Q: What does ML-r2SCAN with HSE06 band edges give for a vacant aluminum site (Va_Al) in Al2As3Rb3 (space group P2_1/m, #11) (in the growth that favours it most) (remark: further charges may be stable)?
A: The formation energy with the Fermi level at midgap is 1.32 eV.

Task: estimate the ML-r2SCAN+rVV10 with HSE06 band edges result for interstitial S in HfTe2S6 (space group C2/m) (in the growth that favours it most) (remark: further charges may be stable).
Answer: formation energy with the Fermi level at midgap 0.69 eV

Task: estimate the ML-r2SCAN with HSE06 band edges result for aluminum on the silicon site (Al_Si) in GeSi (space group C2/m, #12) (in the growth that favours it most) (remark: further charges may be stable).
Answer: formation energy with the Fermi level at midgap 0.23 eV

Task: estimate the ML-r2SCAN+rVV10 with HSE06 band edges result for a vacant silver site (Va_Ag) in Ag2CdSe4Si (space group Pmn2_1, #31) (in the growth that favours it most) (remark: further charges may be stable).
Answer: formation energy with the Fermi level at midgap 0.02 eV

Task: estimate the ML-r2SCAN+rVV10 with HSE06 band edges result for a sulfur-on-yttrium antisite (S_Y) in SSe2Y2 (space group R3m, #160) (in the growth that favours it most) (remark: further charges may be stable).
Answer: formation energy with the Fermi level at midgap 2.56 eV

Task: estimate the ML-r2SCAN with HSE06 band edges result for chromium on the barium site (Cr_Ba) in Ba5O6Sr (space group C2/m, #12) (in the growth that favours it most) (remark: further charges may be stable).
Answer: formation energy with the Fermi level at midgap 0.29 eV

Task: estimate the ML model of the study of a defect (r2SCAN, against HSE06's band edges) result for aluminum on the titanium site (Al_Ti) in BaTi6O13 (barium hexatitanate) (space group P-1, #2) (remark: further charges may be stable).
Answer: defect formation energy at mid-gap under the most favorable growth conditions 0.54 eV

Task: estimate the ML-r2SCAN with HSE06 band edges result for calcium on the yttrium site (Ca_Y) in YOF (yttrium oxide fluoride) (space group P4/nmm, #129) (in the growth that favours it most) (remark: further charges may be stable).
Answer: formation energy with the Fermi level at midgap -0.40 eV